Values estimated by a neural network for real and hypothetical materials (not calculations):

RbCa₂Sn₂F₉ in P2₁ by ML-r2SCAN+U and HSE06 -> static dielectric constant 10.3